Surrogate-model predictions

Crystal	Theory	Remark	Ideal work of separation [J/m²]
Co(0001) coating on VSi₂(11−21)	ML-r2SCAN+rVV10	this method has passed no lab check, and failed one on pairs that react	4.57
orthorhombic CsS(101) deposited on monoclinic HfS₃(001)	ML-r2SCAN+rVV10	-	0.3
Pnma YF3(010) on I-42d ZnGeP2(110)	ML-r2SCAN+rVV10	-	0.28
trigonal La₂O₃(01-11) deposited on C-type Ho₂O₃(110)	ML-r2SCAN+rVV10	-	1.55
scheelite-type SrZnF₄(001) deposited on cubic CaO(100)	ML-r2SCAN+rVV10	-	0.77
cubic ZrB₁₂(110) deposited on rhombohedral RbSmS₂(10-14)	ML-r2SCAN+rVV10	this method failed a lab check: work of separation	1.34
P4/mmm TiAl(101) on P6/mmm YCo5(0001)	ML-r2SCAN+rVV10	-	4.86
Pm-3m SmRh(111) on Fm-3m NaBr(100)	ML-r2SCAN+rVV10	this method failed a lab check: work of separation	0.64
I4/mcm Pt3Ge(101) on Fm-3m Ni(111)	ML-r2SCAN+rVV10	-	3.73
tetragonal K₂HgO₂(001) deposited on hexagonal MoS₂(0001)	ML-r2SCAN+rVV10	-	0.29
tetragonal NbTe₄(110) deposited on cubic SrTiO₃(110)	ML-r2SCAN+rVV10	this method failed a lab check: work of separation	0.34
cubic NbN(100) deposited on cubic ErSb(100)	ML-r2SCAN+rVV10	-	1.47
Li(110) coating on B-ended ZrB₂(0001)	ML-r2SCAN+rVV10	this method has passed no lab check, and failed one on pairs that react	4.38
orthorhombic Ag₃Sn(001) deposited on face-centered cubic Rh(111)	ML-r2SCAN+rVV10	-	3.09
Im-3m Na(111) on Fd-3m LiGa(111)	ML-r2SCAN+rVV10	-	0.7
trigonal Ni₂In₃(01-11) deposited on L12 PaIr₃(100)	ML-r2SCAN+rVV10	-	3.22